ML estimates for possibly hypothetical materials (not simulated directly):

With ML-r²SCAN+U, we obtain for the (100) surface of Ni2SiO4 (space group Fd-3m) (from the bulk band edges) an E_vac − E_VBM of 7.66 eV.
With ML-HSE06, we obtain for a F-for-O substitution in Ba₂PtO₃ (space group R3̄m) (remark: further charges may be stable) a (0/+1) CTL above the VBM of 1.67 eV.